Estimates, from a fitted model

For each compound: ML-estimated bulk modulus B [GPa]; ML-estimated formation energy [eV/atom]
Sn2O is 44.2, -0.84
Pt3Pd5 is 232, -0.02
ErV6S8 is 103, -1.29
BrOF2 is 11.3, -0.77
Mg1.3Ba0.7P2O7 is 68, -2.99
Zn0.9Fe0.1Se is 62, -0.80
Lu3YCl10O28 is 27.1, -0.85
HfVTi is 106, -0.04
LaZrNO2 is 167, -3.11
Tb2CS is 114, -1.55
Na4Te3Mo3O20 is 60, -1.71
Co9Os31 is 359, 0.02
Er3Te2As3Se18 is 29.3, -0.62
CeCaO3 is 120, -3.56
KCsO2 is 31.3, -1.28
Ag2Ni3Sb is 132, -0.04
Pt2Ho2O7 is 218, -2.24
orthorhombic Cu4Si2O9H2 (Cmc21, No. 36) is 79, -1.69
MgHf2C is 117, -0.59
CdPr2O4 is 119, -2.99
LuGeAu2 is 122, -0.63
Rb3BH6 is 13.1, -0.35
GdNi2.4Rh0.6B0.44 is 142, -0.51
Pr4Ge8Pd7 is 107, -0.87
GaVO4 is 111, -2.29
ZrN2 is 285, -1.27
Li6Si4Te3O20 is 92, -2.28
GaRbTe2 is 17.7, -0.83
strontium monocarbide is 34.0, -0.17
Na0.968Ca0.032Al0.96Mg0.04Si2O6 is 136, -3.16
orthorhombic BeK2O2 (Ibam, No. 72) is 50, -2.13
ZnInSe3 is 39.0, -0.67